Estimates from a network trained on simulations for real and hypothetical materials (not first-principles results):

[ML-r2SCAN+rVV10] RbAuSeS₃ (No. 14) (remark: without LO-TO splitting): top optical phonon = 402 cm⁻¹
[ML-DFT-r2SCAN] CaY₃AgH₂S₅ (No. 63) (remark: without LO-TO splitting): top optical phonon = 1174 cm⁻¹